Machine-learning estimates, not calculations

formula	method	work of separation [J/m²]
Fm-3m PbTe(100) on Pnnm OsSb2(101)	surrogate r2SCAN+rVV10	1.19
I-42m NiSi3P4(100) on Pna21 CdP2(100)	surrogate r2SCAN+rVV10	0.8